Estimated by a model fitted to DFT

Within estimated r2SCAN+rVV10, Pd7Se4(010) [P2_12_12] on top of VB(001) [Cmcm] is found to have a separation work of 3.83 J/m².

Within estimated r2SCAN+rVV10, I4/mmm In(110) on P4/mmm TaRu(101) is found to have a separation work of 2.45 J/m².